Surrogate-model predictions for materials that may not exist (not calculations)

| Crystal | Space group | Theory | Static k value |
|---|---|---|---|
| AcTiTaO6 | R3c, #161 | ML-r2SCAN | 43.6 |
| Sc4Sn3S12 | P1 | ML-r2SCAN | 17.2 |
| Mg2CoO4 | P4_122, #91 | ML-r2SCAN+U, with HSE06's ε∞ | 9.4 |
| RbLiBeF4 | I-4, #82 | ML-r2SCAN | 5.10 |
| Ba2Sc2O5 | Pbam | ML-PBE0 | 18.2 |
| BaSrPBr | R3m | ML-r2SCAN and r2SCAN+rVV10 | 12.2 |
| Cu11Ta6O26 | P-1, #2 | ML-r2SCAN+U and HSE06 | 15.9 |
| Be15NiO16 | P1 | ML-HSE06 | 7.2 |
| CaFeOS | Cmc21 | ML-r2SCAN and HSE06 | 10.2 |
| AuAlWO6 | I4mm, #107 | ML-r2SCAN | 18.6 |
| Sr2FeH6 | Fm-3m, #225 | ML-r2SCAN | 9.4 |
| Cu2InO4 | I4_1/a, #88 | ML-r2SCAN, with HSE06's ε∞ | 13.1 |